Approximate values from a learned model for known or invented materials (not first-principles results)

crystal & symmetry & system & functional & remark & result \\
\hline
titanium germanide (Ti$_{9}$Ge$_{7}$) & P312 & (10$\bar{1}$0) facet & ML-RPBE & - & DFT (RPBE) adsorption energy for N* -2.16 eV \\
Rb$_{2}$TeI$_{4}$ & I4/mmm & - & ML-r2SCAN meta-GGA & - & CBM effective mass 0.54 m₀ \\
Au2MgSb & P-6m2 & (11-20) surface & ML-r2SCAN meta-GGA & - & S adsorption energy (r2SCAN) -0.85 eV \\
melt-quenched amorphous Hf-Zr-Al-O (cation ratio Hf:Zr:Al = 75:16:9) & - & - & ML-r2SCAN+rVV10 & a learned potential made the glass & mass density (ρ) 8.44 g cm⁻³ \\
radium vanadium fluoride (RaV$_{2}$F$_{12}$) & C2 & - & ML-r2SCAN and r2SCAN+rVV10 & - & optical dielectric constant 2.47 \\
film of Ta$_{3}$Ir on amorphous Al$_{2}$O$_{3}$ & - & - & ML-r2SCAN meta-GGA & a learned potential made the glass & unrelaxed work of adhesion 2.98 J m⁻² \\
Fe$_{23}$Al$_{2}$Si$_{9}$Ge & P6$_{3}$/mcm & - & ML-r2SCAN meta-GGA & - & predicted E$_{gap}$ 0.00 eV \\
Hg6BiAs8IrO19 & P1 & Hg and As on each other's sites, charge: 0 & ML-r2SCAN meta-GGA & - & antisite pair formation energy (nearby sites) 1.30 eV \\